# ML estimates for real and hypothetical materials

Compound  Space group  Case  Method  E_surf [J m-2]
BaTm2O4  P-6  (11-20) surface  ML-r2SCAN meta-GGA  1.0